Rough figures, taken from calculations and perturbed at random

approximate HSE06 predicts that one Si atom in place of a host Hf atom as a nearest neighbour of an interstitial H atom in HfZrO4 in Pc (an ordered alloy) has an energy lowering upon pairing, Si_Hf(0) + H_i(+1) → Si_Hf–H_i(+1) of 0.62 eV. approximate HSE06 predicts that N on O's site next to Zr on Al's site in alpha-Al2O3 in R-3c has a binding energy (positive if they attract) (between neutral defects) of 3.74 eV. approximate HSE06 predicts that a complex of N replacing a Si atom and S at a Si site in diamond cubic Si has a pair binding energy for a Fermi level at the conduction band's bottom of 2.15 eV. approximate HSE06 predicts that a single F atom replacing O immediately neighbouring substitutional Zr on the Sc site in bixbyite Sc2O3 has a binding energy of the +1 complex of 0.24 eV. approximate HSE06 predicts that a N_C substitution beside Cl at a C site in 4H-SiC (remark: Cl_C–N_C(+4) may not be converged) has a binding energy of the pair in charge state +4 of -1.8 eV. approximate HSE06 predicts that a complex of Hf at an Al site and substitutional Zr on the Al sublattice in wurtzite AlN has a fixed-charge binding energy (q = +1) of 0.53 eV. approximate HSE06 gives the La_Hf-Cu_i complex in monoclinic HfO2 in P21/c a binding energy of the pair in charge state +1 of 0.43 eV. approximate HSE06 predicts that a Sn_In substitution beside Li at a Zn site in InGaZnO4 in P2/m (an ordered alloy) has an energy released by the reaction Li_Zn(+1) + Sn_In(+1) → Li_Zn–Sn_In(+2) of -0.1 eV. approximate HSE06 gives Al on Ge's site next to N on O's site in rutile GeO2 a complex binding energy for total charge -2 of -0.5 eV. approximate HSE06 gives Ge on Zr's site next to Sr on Zr's site in monoclinic ZrO2 (remark: the host may rearrange around Ge_Zr–Sr_Zr(0); the host may rearrange around Sr_Zr(0)) a binding energy (positive if they attract) (Ge_Zr(0) + Sr_Zr(0) → Ge_Zr–Sr_Zr(0)) of 1.62 eV. approximate HSE06 predicts that the As_N-C_Ga pair in wurtzite GaN (remark: As_N–C_Ga(+1) can rearrange into a lower defect; As_N–C_Ga can rearrange into a lower defect) has a binding energy when E_F lies at the conduction band's bottom of 1.55 eV. approximate HSE06 gives tin replacing an indium atom paired with zinc at an indium site in bixbyite In2O3 a neutral-state association energy of 2.34 eV. approximate HSE06 gives Li on Be's site next to a vacancy of Be in bromellite (BeO) (remark: Li_Be–v_Be can rearrange into a lower defect) a pair binding energy (Li_Be(-1) + v_Be(0) → Li_Be–v_Be(-1)) of 0.57 eV. approximate HSE06 gives the nearest-neighbour pair of the Sn vacancy and F on the O sublattice in alpha-SnO in P4/nmm a binding energy of the pair in charge state -1 of 0.57 eV. approximate HSE06 predicts that the In_Ga-Mg_Ga complex in β-Ga2O3 has a charge-conserving binding energy for In_Ga(0) + Mg_Ga(-1) → In_Ga–Mg_Ga(-1) of -0.12 eV. approximate HSE06 predicts that a vacancy left by a missing Ga atom adjacent to O substituting for As in zinc-blende GaAs (remark: v_Ga can rearrange into a lower defect) has a binding energy of the pair in charge state 0 of 1.15 eV. approximate HSE06 predicts that a complex of B at a Si site and C in place of one Si atom in alpha-quartz SiO2 in P3221 has a pair binding energy (B_Si(0) + C_Si(0) → B_Si–C_Si(0)) of 1.18 eV. approximate HSE06 gives one Cl atom in place of a host S atom with one F atom in place of a host S atom as its nearest neighbour in 2H-MoS2 in P63/mmc a charge-neutral pair binding energy of 0.09 eV. approximate HSE06 gives the O_N substitutional defect paired with an interstitial H atom at nearest-neighbour distance in sinoite (Si2N2O) (remark: the host may rearrange around O_N–H_i(-2); some electrons of O_N(-3) may be the host's own) an equilibrium binding energy at the conduction band's bottom of -0.16 eV. approximate HSE06 predicts that the Ga_Zn substitutional defect with N at a site normally held by O as its nearest neighbour in wurtzite ZnO in P63mc has a binding energy with pair and constituents neutral of 1.82 eV. approximate HSE06 predicts that the O_N-Si_N complex in β-Si3N4 in P63/m (remark: some electrons of O_N–Si_N(-4) may be the host's own; O_N–Si_N(-4) may not be converged; the host may rearrange around O_N(-3); some electrons of O_N(-3) may be the host's own) has a binding energy (Fermi level at the conduction band's bottom) of 0.31 eV. approximate HSE06 predicts that a single P atom replacing Si immediately neighbouring the P_Si substitutional defect in hafnon, HfSiO4 (remark: some electrons of P_Si–P_Si(-6) may be the host's own; P_Si–P_Si(-6) may not be converged; the host may rearrange around P_Si–P_Si(-6); some electrons of P_Si(-3) may be the host's own) has a binding energy (positive if they attract) (P_Si(-3) + P_Si(-3) → P_Si–P_Si(-6)) of -0.63 eV. approximate HSE06 gives a nearest-neighbor pair of N on the O site and substitutional Ge on the Y sublattice in cubic Y2O3 in Ia-3 (remark: Ge_Y–N_O(+5) may not be converged) a binding energy (positive if they attract) (Ge_Y(+1) + N_O(+4) → Ge_Y–N_O(+5)) of 0.3 eV. approximate HSE06 gives the Si_Al-V_As complex in zinc-blende AlAs (remark: Si_Al–v_As can rearrange into a lower defect) a binding energy (positive if they attract) (Si_Al(+1) + v_As(-1) + e⁻ → Si_Al–v_As(-1)) of 1.45 eV.